Approximate values: calculated results with some random noise added.

Based on approximate HSE06, the top of the highest hop in which the guest moves for V$_{Sn}$-mediated Al$_{Sn}$ diffusion in rutile stannic oxide (P4$_2$/mnm, #136, q = -5) (remark: The guest and the vacancy have formal charges of one sign, so they may repel, and be kept together only by the definition) is estimated at 2.39 eV.
Entry for B replacing Mg complexed with Ti replacing Mg (B$_{Mg}$–Ti$_{Mg}$) in B1 magnesia (remark: B_Mg–Ti_Mg can rearrange into a lower defect): approximate HSE06 binding energy (positive if they attract) (between neutral defects) = 0.0 eV.
As for the Si(001)–GdB$_6$ interface (remark: this method failed its lab check; 4f levels left out), the hole barrier with approximate r2SCAN with HSE06 band edges comes out at 1.5 eV.
The approximate r2SCAN prediction for the migration barrier (along [0 0 1]) of Ru migration by the interstitial mechanism in TiO2 (P42/mnm, rutile, charge +2) (remark: The test that the top is a first-order saddle didn't settle) is 2.78 eV.
In approximate HSE06, the metastable transition level below conduction band (+6/+5) associated with C replacing O complexed with F replacing O (C$_{O}$–F$_{O}$) in hafnium zirconate (Pc, #7, an ordered alloy) (remark: the host may rearrange around C_O–F_O(+5)) is about 4.13 eV.
Entry for the Sn dopant occupying the Ge position surrounded by 4 Ni and 2 Si within amorphous Ni$_{0.50}$(Si,Ge)0.50 in contact with Si$_{0.5}$Ge$_{0.5}$ (site 1 of sample 2): approximate r2SCAN (VASP, relaxed) shift of the electron barrier = about 0.1 eV.
For reference, the approximate r2SCAN+rVV10 with HSE06 band edges conduction offset (film less substrate) for Fm-3m NaBr(100) on P-4m2 AlInAs2(001) [zincblende (100)] is 0.71 eV.
[approximate r2SCAN+rVV10 with HSE06 band edges] The hole barrier for the tetragonal CuAl$_2$(110)/orthorhombic SrSnO$_3$(010) interface (remark: this method failed a lab check: a barrier's change between two metals on one substrate) is about 4.19 eV.
With exchange and correlation described by approximate r2SCAN, the unrelaxed work of separation for the crystalline HfZrC$_2$/amorphous HfO$_2$ interface, interfacial oxygen 7 nm⁻² (remark: a learned potential made the glass) is about 2.69 J/m².
The approximate r2SCAN+rVV10 with HSE06 band edges number for the electron barrier from the lower sheet into the upper of a vertical MgI$_2$/InSe heterostructure of monolayers is 1.4 eV.
The hole barrier from the first layer into the second for Al0.375Ga0.625As/GaAs0.4375P0.5625 on GaAs0.4375P0.5625(001), according to approximate HSE06 + spin-orbit coupling, is about 0.2 eV.
For the Σ = 11 (332) boundary in molybdenum with O and S co-segregated to the large-volume and small-volume substitutional sites respectively, the segregation energy per defect expected from approximate HSE06 (Ansatz, on a learned potential's structure, coarse mesh) is -1.95 eV.
Estimated lowest energy found relative to the nearest pair (charge +1, 3.23 Å apart) for Cd replacing Ga complexed with F replacing N (Cd$_{Ga}$–F$_{N}$) in hexagonal gallium(III) nitride (approximate r2SCAN): about 1.01 eV.
In this work, the binding energy (positive if they attract) (C_S(-1) + Re_W(0) → C_S–Re_W(-1)) for C replacing S complexed with Re replacing W (C$_{S}$–Re$_{W}$) in 2H-tungsten disulphide (P6$_3$/mmc, #194) (remark: the donor level of Re_W is probably too deep) at the approximate HSE06 level is 1.0 eV.
Applied to Bi in place of N at the interface of In0.25Ga0.75N on GaN(0001) (2.85×10¹⁴ per cm²), approximate r2SCAN gives the segregation energy (from the interior of GaN) as -0.71 eV.
When N on O's site next to interstitial Li in monoclinic HfO2 (P21/c) (remark: N_O–Li_i(+6) may not be converged; N_O–Li_i(+5) may not be converged) is treated with approximate PBE0, the transition level above valence band (+6/+5) is about 1.48 eV.
The approximate r2SCAN functional places the energy relative to the main interface site (in place of In, in the interior of In0.5Ga0.5P) for B incorporated on Ga or In sites at the In$_{0.5}$Ga$_{0.5}$P/GaAs(001) heterojunction interface (1.56×10¹⁴ per cm²) at 0.13 eV.
If you need the work of separation for Tl(0001) on MgTiO3(10−14) (ilmenite structure) (remark: this method failed a lab check: a work of adhesion's change between two substrates), approximate r2SCAN+rVV10 gives 0.44 J/m².
